According to ML-r2SCAN meta-GGA, Al11Ba3Co2Pd2 (P6/mmm) has a K0 of 70 GPa.